Rough figures, taken from calculations and perturbed at random

diamond cubic Si (space group Fd-3m), As_Si substitution paired with a Si interstitial by approximate HSE06 → binding energy (positive if they attract) (As_Si(+1) + Si_i(+2) → As_Si–Si_i(+3)) -0.38 eV
corundum (Al2O3), C_O-Cl_O pair by approximate HSE06 (remark: the host may rearrange around C_O–Cl_O(+3)) → binding energy for C_O(+2) + Cl_O(+1) → C_O–Cl_O(+3) 0.34 eV